{"compound": "Ca23SnW7PoO48", "space_group": "P-1", "method": "ML-r²SCANh", "ε_∞": 4.1}
{"compound": "Ba4Nb2O9", "space_group": "P-6, #174", "method": "ML-r²SCANh", "ε_∞": 3.6}
{"compound": "Rb2Sc4O7", "space_group": "P-31m, #162", "method": "ML-DFT-HSE06", "ε_∞": 3.6}
{"compound": "HfO(SeO3)", "space_group": "Fddd, #70", "method": "ML-DFT-r2SCAN", "ε_∞": 4.0}
{"compound": "Cu2GeSnS4", "space_group": "I-42m, #121", "method": "ML-r²SCAN and PBEsol+U", "ε_∞": 12}
{"compound": "InGaTeO6", "space_group": "P321, #150", "method": "ML-DFT-r2SCAN", "electronic part of the relative permittivity at the r²SCAN level": 4.0}
{"compound": "GaAsSe3", "space_group": "Cmc21, #36", "method": "ML-DFT-HSE06", "ε_∞": 11}
{"compound": "AgAlS2", "space_group": "C2/c, #15", "method": "ML-DFT-HSE06", "ε_∞": 5.0}
{"compound": "CuYS2", "space_group": "C2/c, #15", "method": "ML-DFT-r2SCAN", "electronic part of the relative permittivity at the r²SCAN level": 7.5}
{"compound": "C9H6O8Pb2", "space_group": "P-1, #2", "method": "ML-DFT-r2SCAN", "ε_∞": 3.4}
{"compound": "CuZn2AsO6", "space_group": "Pm-3n, #223", "method": "ML-DFT-HSE06", "ε_∞": 4.8}
{"compound": "BaSrBiSbO6", "space_group": "R3, #146", "method": "ML-DFT-HSE06", "ε_∞": 4.6}